Task: estimate the ML-r2SCAN+rVV10 result for SrBi2Se4 (R-3m, #166).
Answer: electron DOS mass mde 0.27 m0

Q: What does ML-r2SCAN+U give for CrGaFe2O6 (Pna21, #33)?
A: The electron DOS mass mde is 9.7 m0.

Task: estimate the ML-r2SCAN+U result for AmMoV2O8 (C2/m, #12).
Answer: electron DOS mass mde 6.3 m0

Task: estimate the ML-r2SCAN+rVV10 result for ZnAlCa5Sb2P3 (Ibam, #72).
Answer: electron DOS mass mde 0.72 m0

Q: What does ML-r2SCAN+rVV10 give for C10H12N4O3 (P21, #4)?
A: The electron DOS mass mde is 8.1 m0.

Task: estimate the ML-r²SCAN result for RhNiFrF6 (Imma, #74).
Answer: electron DOS mass mde 4.8 m0

Q: What does ML-r²SCAN give for TcMn3Te2F6 (C2/m, #12)?
A: The electron DOS mass mde is 3.7 m0.

Q: What does ML-r2SCAN+rVV10 give for Cd2Cu4I3Br3Cl2 (Cm)?
A: The electron DOS mass mde is 0.27 m0.